Surrogate-model predictions for materials that may not exist (not first-principles results).

crystal  space group  theory  remark  result
tetragonal TiV4B  I4/mmm  ML-DFT-PBEsol  -  incompressibility 194 GPa
GaAs/ZnMgSe (62.5% Zn) heterojunction on a (001) Si0.25Ge0.75 substrate  -  ML-HSE06 with spin–orbit coupling  this method failed a lab check  valence band offset Ev(GaAs) − Ev(Zn0.625Mg0.375Se) 1.21 eV
tetragonal Nb2Tl2Te3Se  P4_2/nmc  ML-r2SCAN+rVV10  -  incompressibility 44.2 GPa
Sc2Sb/diamond(001) contact  -  ML-r2SCAN with HSE06 band edges  this method failed a lab check  barrier height ΦBn 4.02 eV
β-AlGaO3/β-Al0.75In0.5Ga0.75O3 on β-Al0.5Ga1.5O3(001)  -  an ML model of a dielectric-dependent hybrid with spin–orbit coupling  this method failed a lab check  conduction band offset Ec(β-Al0.75In0.5Ga0.75O3) − Ec(β-AlGaO3) -0.94 eV
rhombohedral La6CoPt2Pd  R3  ML-DFT-r2SCAN  -  incompressibility 46.5 GPa
In0.25Al0.3125Ga0.4375N/In0.125Al0.1875Ga0.6875N on AlN(0001)  -  ML-HSE06 with spin–orbit coupling  this method failed a lab check  valence band offset Ev(In0.25Al0.3125Ga0.4375N) − Ev(In0.125Al0.1875Ga0.6875N) 0.03 eV
Al3Sc(111) on YF3(001) (β-YF3 structure)  -  ML-r2SCAN+rVV10 with HSE06 band edges  -  barrier height ΦBn 3.48 eV
orthorhombic ordered Sr2.5Ca0.5Ag  Immm  ML-DFT-PBEsol  -  incompressibility 18.4 GPa
monoclinic Ba2AuAl  P2_1/m  ML-DFT-r2SCAN  -  heat of formation -0.48 eV atom⁻¹
GaAsSb (50% Sb)/HgMgS (12.5% Hg) heterojunction on a (001) AlAs0.9375P0.0625 substrate  -  ML-HSE06 with spin–orbit coupling  this method failed a lab check  valence band offset Ev(GaAs0.5Sb0.5) − Ev(Hg0.125Mg0.875S) 2.54 eV
ThO2(110)/Mg(0001) interface  -  ML-r2SCAN+rVV10  this method failed a lab check  separation work 0.89 J/m2